Machine-learning estimates, not calculations

Compound; Space group; Case; Theory; Remark; Result
HfZrO4; Pc; As on Zr's site next to Sr on Hf's site, an ordered alloy; ML-predicted HSE06; shallow levels aren't counted; ε(2+/+) − E_v 0.5 eV
alpha-quartz SiO2; P3_221; nearest-neighbor Na_Si–Zr_Si pair; ML-HSE06; shallow levels aren't counted; ε(+/0) − E_v 1.58 eV
ceria (CeO2); Fm-3m; Sc on Ce's site next to Ti on Ce's site; ML-HSE06; shallow levels aren't counted; ε(0/-) − E_v 0.96 eV
monoclinic HfO2; P21/c; Ni on Hf's site next to Si on Hf's site; ML-HSE06; shallow levels aren't counted; ε(-/2-) − E_v 1.78 eV
wurtzite BeO; -; nearest-neighbor Si_O–N_i pair; ML-predicted HSE06; shallow levels aren't counted; ε(3+/2+) − E_v 2.52 eV
GaAs; -; nearest-neighbor Fe_Ga–Si_As pair; surrogate HSE06; shallow levels aren't counted; ε(-/2-) − E_v 1.07 eV
zinc-blende GaSb; F-43m; Mo on Ga's site next to interstitial Mn; surrogate HSE06; shallow levels aren't counted; ε(2+/+) − E_v 0.03 eV
AlN; -; nearest-neighbor Mn_Al–Na_Al pair; estimated HSE06; shallow levels aren't counted; ε(+/0) − E_v 0.77 eV
cuprite (Cu2O); -; nearest-neighbor C_Cu–Sn_Cu pair; estimated HSE06; shallow levels aren't counted; ε(+/0) − E_v 1.01 eV
C; Fd-3m; Au on C's site next to vanadium (V, which isn't a vacancy) on C's site; estimated HSE06; shallow levels aren't counted; ε(0/-) − E_v 2.59 eV
beta-Si3N4; -; nearest-neighbor Al_Si–Ga_N pair; ML-HSE06; shallow levels aren't counted; ε(2+/+) − E_v 0.97 eV
hexagonal La2O3; P-3m1; nearest-neighbor As_La–V_O pair; surrogate HSE06; shallow levels aren't counted; ε(3-/4-) − E_v 4.62 eV
cubic BAs; F-43m; nearest-neighbor P_As–Sb_B pair; estimated HSE06; shallow levels aren't counted; ε(+/0) − E_v 1.23 eV
molybdenite (MoS2); P6_3/mmc; nearest-neighbor Cl_S–Y_Mo pair; ML-HSE06; shallow levels aren't counted; ε(0/-) − E_v 0.25 eV
rhombohedral LaAlO3; -; nearest-neighbor Sc_Al–Sr_La pair; estimated HSE06; shallow levels aren't counted; ε(+/-) − E_v 0.32 eV
GaP; -; nearest-neighbor Br_P–C_P pair; ML-predicted HSE06; shallow levels aren't counted; ε(+/0) − E_v 1.78 eV
MgO; -; nearest-neighbor Ge_Mg–Sb_Mg pair; ML-predicted HSE06; shallow levels aren't counted; ε(3+/+) − E_v 3.77 eV
ZnO; -; nearest-neighbor Cl_O–Zn_O pair; surrogate HSE06; shallow levels aren't counted; ε(5+/3+) − E_v 0.51 eV
m-ZrO2; -; nearest-neighbor Co_i–Li_i pair; ML-HSE06; shallow levels aren't counted; ε(+/0) − E_v 4.52 eV
sapphire (Al2O3); -; nearest-neighbor Li_Al–Ti_Al pair; estimated HSE06; shallow levels aren't counted; ε(2+/+) − E_v 0.29 eV
bixbyite In2O3; Ia-3; nearest-neighbor Si_In–Sr_In pair; ML-estimated HSE06; shallow levels aren't counted; ε(+/0) − E_v 0.68 eV
zinc-blende SiGe; -; nearest-neighbor Al_Ge–Ga_Si pair, ordered alloy structure; ML-predicted HSE06; shallow levels aren't counted; ε(-/2-) − E_v 0.4 eV
cubic Y2O3; Ia-3; nearest-neighbor Ga_Y–N_O pair; ML-predicted HSE06; shallow levels aren't counted; ε(3+/2+) − E_v 1.75 eV
BN; F-43m; nearest-neighbor Li_B–Li_B pair; ML-HSE06; shallow levels aren't counted; ε(3-/4-) − E_v 3.44 eV
4H-SiC; -; nearest-neighbor Se_C–Cu_i pair; estimated HSE06; shallow levels aren't counted; ε(+/0) − E_v 2.86 eV
zinc-blende InP; F-43m; Sn on In's site next to interstitial Na; surrogate HSE06; shallow levels aren't counted; ε(2+/0) − E_v 1.31 eV
β-Ga2O3; C2/m; complex formed by Ga-site Zn and the vanadium interstitial; ML-HSE06; shallow levels aren't counted; ε(2+/+) − E_v 2.48 eV
HfSiO4; I41/amd; C on O's site next to a vacancy of Hf; ML-predicted HSE06; shallow levels aren't counted; ε(2-/3-) − E_v 4.65 eV
Si; -; nearest-neighbor Te_Si–Fe_i pair; surrogate HSE06; shallow levels aren't counted; ε(+/0) − E_v 0.89 eV
InGaZnO4; P2/m; nearest-neighbor Te_O–W_Ga pair, ordered alloy structure; ML-estimated HSE06; shallow levels aren't counted; ε(2+/+) − E_v 2.53 eV
rutile TiO2; -; nearest-neighbor Be_Ti–N_O pair; ML-predicted HSE06; shallow levels aren't counted; ε(3+/2+) − E_v 1.84 eV
bixbyite Sc2O3; -; nearest-neighbor Ta_Sc–Fe_i pair; estimated HSE06; shallow levels aren't counted; ε(+/0) − E_v 4.61 eV